formula & symmetry & case & functional & remark & result \\
\hline
hexagonal Ta₁₆InC₈Te₇ & P-6m2 & - & ML-r2SCAN & - & E_f -0.48 eV atom⁻¹ \\
a-Se-Si-As-Te (23 at.% Si, 19 at.% As and 8 at.% Te, balance Se) & - & - & ML-r2SCAN+D3 & a learned potential made the glass & ΔEf -0.22 eV atom⁻¹ \\
monoclinic Ba₈RhAu₂In & P2/m & - & ML-r2SCAN & - & plasma frequency ωp 1.66 eV \\
rhombohedral Al₇Ge₂P₇ & R3m & Ge-on-Al antisite (Ge(Al)), in the growth that favours it most & ML-r2SCAN+rVV10 with HSE06 band edges & further charges may be stable & formation energy with the Fermi level at midgap 0.47 eV \\
CoNiCuGe2 & Pmma & neutral Ni vacancy, Ni-rich & ML-r2SCAN & - & formation energy 1.28 eV \\
LiPrO2 & P21/c & N on O's site & ML-r2SCAN with HSE06 band edges & further charges may be stable; 4f levels left out & (0/−) acceptor level above the valence band 1.97 eV \\
monoclinic As₅Te₇Cl & Cm & - & ML-r2SCAN+rVV10 & - & E_f -0.06 eV atom⁻¹ \\
MgB2O3F2 & P21 & - & ML-r2SCAN & - & ε∞ 2.26 \\